According to ML-r²SCAN, the (110) surface of PbSiC2 (I-42d) has an E_vac − E_VBM of 5.0 eV.
According to ML-r²SCAN+rVV10, Hg4SeS3(110) surface (Pmn2_1) has an E_vac − E_VBM of 5.6 eV.